Neural-network predictions for known or invented materials (not simulated directly).

When a Si substitutional on Ga (Si<sub>Ga</sub>) in ZnGa<sub>3</sub>ON<sub>3</sub> (P1, No. 1) is calculated with an ML model of the study of a defect (r²SCAN, against HSE06's band edges) (remark: further charges may be stable), the defect's formation energy in mid-gap, under the growth that favours it is -0.37 eV.
When a Li substitutional on Mg (Li<sub>Mg</sub>) in cubic Mg<sub>3</sub>N<sub>2</sub> is calculated with an ML model of the study of a defect (r²SCAN, against HSE06's band edges, with one trapped carrier's self-interaction removed) (remark: further charges may be stable), the defect's formation energy in mid-gap, under the growth that favours it is 1.48 eV.
When a Si substitutional on Ga (Si<sub>Ga</sub>) in RuGa<sub>2</sub> (Fddd, No. 70) (in the growth that favours it most) is calculated with ML-r²SCAN with HSE06 band edges (remark: further charges may be stable), the formation energy with Fermi level in mid gap is 0.51 eV.
We ran ML-r²SCAN+rVV10 with HSE06 band edges on a S monovacancy (V<sub>S</sub>) in Mg<sub>4</sub>CdS<sub>5</sub> (P3m1, No. 156) (in the growth that favours it most) (remark: further charges may be stable) and found that its formation energy with Fermi level in mid gap is 1.45 eV.